ML-r²SCAN+rVV10 predicts that monolayer Bi$_2$Te$_3$ supported on TaC(100) has a unrelaxed work of separation of 0.7 J/m².
ML-r²SCAN+rVV10 gives F-43m GaP(110) on I4/mcm Nb5Si3(101) (remark: this method failed a lab check) a work of separation of 2.5 J/m².
ML-DFT-r2SCAN predicts that K$_2$LiCrH$_6$ [P$\bar{3}$m1] has an electronic permittivity by r2SCAN of 2.8.
ML-r²SCAN+rVV10 predicts that P-6m2 MoP(10-10) on I41/amd HfSiO4(101) (remark: this method failed a lab check) has a work of separation of 0.7 J/m².
ML-r²SCAN+rVV10 with HSE06 band edges gives R$\bar{3}$m NaInS$_2$(10$\bar{1}$4)/F$\bar{4}$3m AlP(110) a valence offset (film less substrate) of -1.2 eV.
an ML model of a learned potential gives amorphous Se59Mg30Ti11 oxynitride with 19% N a density of 3.8 g/cm³.
ML-r²SCAN+U and HSE06 gives Sr3Mn2Pb3O8 [C2/m] an electronic permittivity of 5.3.
ML-r²SCAN+rVV10 with HSE06 band edges predicts that Fm$\bar{3}$m TiC(100) on top of P6$_3$/mmc BaAgSb(10$\bar{1}$0) (remark: this method failed a lab check) has an electron barrier of 0.6 eV.
ML-DFT-r2SCAN gives the neutral O vacancy (V$_\text{O}$) in NaCa$_2$SbO [P4/mmm] (O-rich) a defect formation energy of 7.0 eV.
ML-DFT-r2SCAN predicts that a dilute solid solution of calcium in iron (Fe) [Pm$\bar{3}$n] has a heat of solution from its element of 3.2 eV.
ML-r²SCAN+rVV10 gives a-Ni$_{96}$H$_4$ (ρ = 2.192 g/cm³) (remark: a learned potential made the glass) a Young's modulus of 144 GPa.
ML-DFT-r2SCAN gives the Hf_Pt + Pt_Hf antisite pair in HfPt$_3$ [Pm$\bar{3}$m] (charge: 0) an energy to exchange two nearby atoms of 4.3 eV.
ML-HSE06+SOC gives the In$_{0.75}$Al$_{0.25}$As$_{0.9375}$P$_{0.0625}$–In$_{0.5625}$Ga$_{0.4375}$As$_{0.125}$Sb$_{0.875}$ heterointerface, strained to GaSb (001) (remark: this method failed a lab check) an electron barrier from the first layer into the second of 0.3 eV.
ML-r²SCAN+rVV10 gives the (10-14) surface of Ag3InF6 [R-3] a surface energy of 0.5 J/m2.
ML-r²SCAN+rVV10 predicts that Fm$\bar{3}$m Be$_2$C(111)/P$\bar{3}$m1 CaMg$_2$Bi$_2$(0001) (remark: this method failed a lab check) has a work of separation of 0.7 J/m².
ML-r²SCAN+rVV10 predicts that P63/mmc Pt2Si3(10-10) on Im-3m W(100) (remark: this method failed a lab check) has a work of separation of 4.3 J/m².
ML-DFT-r2SCAN gives NbBIr$_2$Ru$_{11}$ [Pm] a bulk modulus of 332 GPa.
ML-DFT-r2SCAN predicts that Zr$_4$Ir$_2$N [Fd$\bar{3}$m] has an estimated band gap of 0.0 eV.
ML-r²SCAN+U gives manganese titanate (MnTiO$_3$) [R$\bar{3}$] a mean linear thermal expansion at 300 K of 8 ppm/K.
ML-DFT-PBEsol predicts that Mn$_6$Tl$_2$In$_{17}$Ga$_8$ [R$\bar{3}$m] has a phonon-limited resistivity at 300 K of 94 μΩ cm.
ML-DFT-HSE06 predicts that CeBrCl3 [C2/m] has an electronic permittivity of 4.3.
ML-DFT-r2SCAN gives NaScTiO$_4$ [P4$_1$22] an estimated band gap of 3.9 eV.
ML-DFT-HSE06 predicts that a Sn interstitial (Sn$_\text{i}$) in Ba$_2$Sn [Pnma] (remark: further charges may be stable) has a transition level above valence band (+1/0) of 0.2 eV.
ML-DFT-r2SCAN gives amorphous SiO2/HfO2 with an oxide layer of Tm, at 10.9×10¹⁴ cations/cm² (remark: a learned potential made the glass; this method failed a lab check; the HfO2 is largely crystalline) a threshold shift of -0.24 V.
ML-r²SCAN+rVV10 with HSE06 band edges gives Pnma MoO$_3$(100)/F$\bar{4}$3m SiGe(110) a valence offset (film less substrate) of -2.7 eV.
ML-DFT-r2SCAN gives Al$_2$GeS$_4$ [Cccm] a mean electron mass of 0.7 m_e.
ML-DFT-r2SCAN predicts that CLa$_2$Ir [R3m] has an energy of formation of -0.5 eV/atom.
ML-DFT-r2SCAN predicts that largely disordered LaTi/HfO$_2$ (remark: a learned potential made the glass; this method failed a lab check) has an effective work function of 3.3 eV.
ML-r²SCAN+rVV10 with HSE06 band edges predicts that F$\bar{4}$3m CdTe(110)/F$\bar{4}$3m CdS(110) has a valence offset (film less substrate) of 1.0 eV.
ML-r²SCAN+rVV10 with HSE06 band edges predicts that a Pt$_3$Sn(111)/Ta$_3$N$_5$(110) (pseudobrookite structure) stack has an electron barrier of 0.7 eV.
ML-HSE06+SOC predicts that In0.5625Al0.4375P/AlAs0.875P0.125 on GaAs(110) (remark: this method failed a lab check) has an electron barrier from the first layer into the second of 0.0 eV.
ML-r²SCAN+rVV10 gives monolayer SnS on Pd(110) a unrelaxed work of separation of 3.0 J/m².